Estimated by a model fitted to DFT

2H-MoS2 (space group P63/mmc), vacancy of Mo next to interstitial K / estimated HSE06 / binding energy for all-neutral constituents 2.2 eV
hexagonal La2O3, substitutional C on the La site and C on the La sublattice on neighbouring sites / ML-estimated HSE06 / E_B (neutral) 3.64 eV